# Predictions of a model fitted to DFT for materials that may not exist

Calculations on S8Ta2W3 (space group R-3m, rhombohedral) with ML-DFT-r2SCAN yield a mean lattice thermal conductivity with one isotope of each element at 300 K by the Boltzmann equation in r2SCAN of 41 W/(m K).
With ML-r2SCAN+rVV10, we obtain for B2Mg2Rh5V (space group P4/mbm, tetragonal) a shear modulus of 101 GPa.
Calculations on CaGe2 on AlSb(001) with ML-r2SCAN with HSE06 band edges (remark: this method failed a lab check) yield an electron barrier of 0.67 eV.
Calculations on Be5PtTe6 (space group P-4m2, tetragonal) with ML-DFT-r2SCAN yield a shear modulus of 32.8 GPa.
With ML-DFT-r2SCAN, we obtain for a neutral O monovacancy (VO) in BiCuO3 (space group R-3c, rhombohedral) (O-rich chemical potentials) a defect formation energy of 1.08 eV.
Calculations on Ca6FeOF14 (space group R3) with ML-DFT-HSE06 yield an estimated band gap of 2.22 eV.
With ML-r2SCAN with HSE06 band edges, we obtain for a La dopant on a Ba site (LaBa) in Ba4O10Sn3 (space group I4/mmm, tetragonal) (remark: further charges may be stable) a transition level above valence band (+1/0) of 3.13 eV.
With ML-r2SCAN+rVV10, we obtain for monolayer GeS on Ir(111) a unrelaxed work of separation of 2.16 J/m².
Calculations on the As2InRu3 (410) surface (space group Pmc2_1, orthorhombic) with ML-DFT-r2SCAN yield a work function of 4.62 eV.
Calculations on HfC(100) [Fm-3m] on As2Te3(001) [C2/m] with ML-r2SCAN+rVV10 with HSE06 band edges (remark: this method failed a lab check) yield an electron barrier of 0.35 eV.
Calculations on BaPt3Zn2 (space group Cmmm) with ML-DFT-r2SCAN yield an estimated band gap of 0.00 eV.
With ML-r2SCAN+rVV10, we obtain for AuCl3Y4 (space group I4/mmm, tetragonal) a shear modulus of 31.3 GPa.